ML estimates for known or invented materials (not first-principles results):

[ML-r2SCAN+U shifted to the HSE06 gap] rhombohedral CaNiTi(PO4)3 (R3, #146): direct absorption onset at α = 10 μm⁻¹ = 1.26 eV
[ML-r2SCAN with spin–orbit coupling] hexagonal MgRe2N4 (P6_3/mmc, #194): r²SCAN bandgap including SOC = 0.47 eV
[ML-r2SCAN] Y9Co2Ag3Sn9Rh4 (Pm): localized surface plasmon resonance quality factor −ε1/ε2 at 633 nm = 0.00
[ML-r2SCAN+rVV10 shifted to the HSE06 gap] tetragonal erbium orthovanadate (I4_1/a, #88): ideal solar cell efficiency for a 0.5 μm thick absorber with direct absorption only = 0.0 %
[ML-HSE06] cubic Rb3Sr2NpS6 (Pn-3m, #224): estimated Eg^dir = 1.75 eV
[ML-r2SCAN with spin–orbit coupling] triclinic C14H13Br3O4S2 (P-1, #2): spin-splitting strength α in the conduction band = 0.0000 eV Å
[ML-r2SCAN+U and HSE06] monoclinic Sc6Cr3In6MoO24 (Cc, #9): lattice contribution to the static dielectric constant = 12.7
[ML-r2SCAN] rhombohedral Hf2V3Zn (R-3m, #166): real part of the dielectric constant at a wavelength of 633 nm = -2.0